Estimates for ideal, clean interfaces

* Fd-3m Ge(100) on Pnma SrHfO3(101): estimated r²SCAN+rVV10 interface separation energy 1.18 J/m2
* P-62m SrP(10-10) on Pm-3m SrZrO3(100): estimated r²SCAN+rVV10 interface separation energy 1.31 J/m2
* P-31m Li2ZrF6(10-11)/F-43m BAs(110): estimated r²SCAN+rVV10 interface separation energy 0.51 J/m2
* Pm-3m LaPd3(111) on R-3m B6P(0001): estimated r²SCAN+rVV10 (remark: this method failed a lab check: work of separation) interface separation energy 3.27 J/m2
* P6/mmm SrPd5(11-21) on Pbcn W2C(010): estimated r²SCAN+rVV10 interface separation energy 3.98 J/m2
* Pnma Co2Si(101) on P63/mmc Cr2AlC(0001): estimated r²SCAN+rVV10 interface separation energy 5.39 J/m2
* P63/mmc Sr(0001) on Pm-3m CuAu3(111): estimated r²SCAN+rVV10 interface separation energy 2.3 J/m2
* I4/mmm TiH2(112)/Fm-3m PbTe(100): estimated r²SCAN+rVV10 (remark: this method failed a lab check: work of separation) interface separation energy 1.02 J/m2
* R-3m RbLuO2(10-14)/I4/mcm KInTe2(100): estimated r²SCAN+rVV10 interface separation energy 0.32 J/m2
* Fm-3m Ac(100)/Pm-3m TbHg(100): estimated r²SCAN+rVV10 interface separation energy 2.05 J/m2
* Fm-3m Co2MnGa(111)/Pnma Ni3B(001): estimated r²SCAN+rVV10 interface separation energy 4.9 J/m2
* Cmcm Ca3VN3(100) on P42/nmc HfO2(001): estimated r²SCAN+rVV10 interface separation energy 1.49 J/m2
* P6/mmm TiB2(10-11) on I4/mmm Pt2Si(101): estimated r²SCAN+rVV10 interface separation energy 2.89 J/m2
* Pm-3m SrMg(110)/Im-3m Na(110): estimated r²SCAN+rVV10 interface separation energy 0.7 J/m2
* Ia-3 Lu2O3(100) on Fm-3m SrO(100): estimated r²SCAN+rVV10 interface separation energy 1.2 J/m2
* Cmcm LaRh(001)/Fm-3m Cu(110): estimated r²SCAN+rVV10 interface separation energy 2.71 J/m2